Surrogate-model predictions

formula & method & remark & work of separation [J/m²] \\
\hline
I4/mmm TiAl3(101) on C2/c Y2SiO5(11-1) & ML-estimated r²SCAN+rVV10 & this method failed a lab check: work of separation & 1.54 \\
P42/mnm MoO2(001) on Fm-3m TaC(100) & ML-estimated r²SCAN+rVV10 & - & 1.79 \\
hexagonal PdTe(10$\bar{1}$1) covered by monoclinic NbSe$_3$(001) & ML-estimated r²SCAN+rVV10 & - & 0.62 \\
cubic MnSe(100) covered by cubic PbTiO$_3$(100) & ML-estimated r²SCAN+rVV10 & - & 1.29 \\
tetragonal TiGa$_3$(001) covered by cubic TiN(100) & ML-estimated r²SCAN+rVV10 & - & 1.78 \\
tetragonal Ba$_4$As$_2$O(001) covered by hexagonal NbB$_2$(11$\bar{2}$0) & ML-estimated r²SCAN+rVV10 & this method failed a lab check: work of separation & 1.66 \\
I4/mmm NbGa3(001) on P6/mmm VB2(10-12) & ML-estimated r²SCAN+rVV10 & - & 3.59 \\
orthorhombic Gd$_3$NbO$_7$(100) covered by monoclinic Cu$_2$SiSe$_3$(010) & ML-estimated r²SCAN+rVV10 & - & 1.3 \\